Approximate values: calculated results with some random noise added.

The approximate HSE06 (Ansatz, unrelaxed) prediction for the segregation energy E_seg from the bulk of B_Si at the a-Ti0.50Si0.50/Si contact (sample 14, plane 2, site 4, neighbours: 3 Ti, 3 Si) is -0.9 eV.
Approximate r2SCAN (Ansatz, on VASP's structure, k points: 4) segregation energy E_seg from the bulk for the Si0.5Ge0.5/amorphous Ti0.50(Si,Ge)0.50 interface (sample 3) with Al in place of Si at site 2 of layer 2 (neighboring atoms: 2 Ge and 2 Si): -0.54 eV.
Note on an amorphous Ti0.62(Si,Ge)0.38 contact on Si0.5Ge0.5 (sample 3) with S next to 2 Ti, 3 Ge and 2 Si atoms at void site 1 of the film: segregation energy E_seg from the bulk with approximate r2SCAN (VASP, relaxed) is about -1.36 eV.
In the case of As for Si in plane 3 (site 4, with 4 Si as neighbours) at a contact of amorphous Ti0.50Si0.50 on Si, sample 26, the segregation energy E_seg from the bulk from approximate r2SCAN (Ansatz, unrelaxed, k points: 4) is 0.12 eV.
Modelling Sb_Ge at the a-Ti0.50Ge0.50/Ge contact (sample 1, plane 1, site 3, neighbours: 2 Ti, 3 Ge) with approximate r2SCAN (VASP, relaxed), one finds that the segregation energy E_seg from the bulk is -0.72 eV.
